Please note that all values here are machine-learned estimates of the indicated method's results, not actual calculations or measurements. Some random noise has been added.

Density functional theory with surrogate HSE06 puts the binding energy (energy released when two neutral defects form a neutral pair) for Fe substituting for Sc and substitutional As on the Sc site in adjacent positions in the Sc2O3 (Ia-3) lattice at 0.4 eV.
For the pair stabilization energy (energy saved by combining two neutral defects into a neutral complex) for monolayer MoS2 containing Pd on the Mo sublattice and a vacancy on the Mo sublattice as nearest neighbours, the surrogate HSE06 value is 1.20 eV.
Going by surrogate HSE06, the neutral complex binding energy for Ag substituting for Zr immediately neighbouring La on the Si sublattice in ZrSiO4 should be 1.4 eV.
What does surrogate HSE06 give for the neutral-pair binding energy (positive when the pair is more stable than its separate neutral parts) of a pair of adjacent defects in Cu2O comprising a single H interstitial and N on the O sublattice? 1.71 eV.
Surrogate HSE06 binding energy (separated minus paired, all defects neutral) for a single Br atom replacing S paired with an added Na atom on top of the layer at nearest-neighbour distance in monolayer WS2: about 0.9 eV.
The surrogate HSE06 number for the pair binding strength (energy by which the neutral pair lies below its separate neutral constituents) of GaP in which an empty Ga lattice site has captured a single Ti interstitial is 5.33 eV.
